Output of a DFT surrogate for real and hypothetical materials (not first-principles results):

amorphous Zr59Sr22Hf9Sc10 oxide | ML-r2SCAN+rVV10 (remark: a learned potential made the glass) | Young's modulus: 112 GPa
amorphous Te51Nb32Mo17 oxide | ML-r2SCAN+rVV10 (remark: a learned potential made the glass) | Young's modulus: 54 GPa
glassy C72Si28 (density 2.376 g/cm³) | ML-r2SCAN+rVV10 (remark: a learned potential made the glass) | Young's modulus: 200 GPa
glassy 24.2Ga2O3–48.5BaO–16.7In2O3–10.6Al2O3 (mol%) | ML-r2SCAN+rVV10 (remark: a learned potential made the glass) | Young's modulus: 67 GPa